{"formula": "Sr3CaTe4", "sg": "Cmmm", "case": "(150) surface, from the bulk band edges", "xc": "ML-r2SCAN+rVV10", "E_vac − E_VBM [eV]": 4.66}
{"formula": "Sr2Hf7O16", "sg": "R-3", "xc": "ML-G0W0 with spin-orbit coupling", "estimated band-gap energy [eV]": 6.64}
{"formula": "CdCu₂SiSe₂S₂", "sg": "C2", "case": "Pd replacing Si (Pd_Si)", "xc": "ML-HSE06", "remark": "further charges may be stable", "acceptor ionization energy (0/1-) [eV]": 0.72}
{"formula": "Sr₂Zn₄Lu₃", "sg": "C2/m", "xc": "ML-r2SCAN", "bulk modulus B0 [GPa]": 41.2}
{"formula": "Sr2AgZn4Al3", "sg": "P-4m2", "xc": "ML-r2SCAN", "bulk modulus B0 [GPa]": 58}
{"formula": "Dy₂O₃ (110)/BP (111)B, fit 2", "xc": "ML-r2SCAN+rVV10 with HSE06 band edges", "remark": "4f levels left out", "valence band offset (Dy₂O₃ relative to BP) [eV]": -3.36}
{"formula": "Hg₆Ni₁₁Co₃Ca₂O₂₈", "sg": "Pm", "xc": "ML-r2SCAN+U", "shear elastic modulus [GPa]": 53}
{"formula": "P-31m BaSb2O6(10-12) on C2/c Y2SiO5(20-1)", "xc": "ML-r2SCAN+rVV10 with HSE06 band edges", "valence band offset (BaSb₂O₆ relative to Y₂SiO₅) [eV]": -0.88}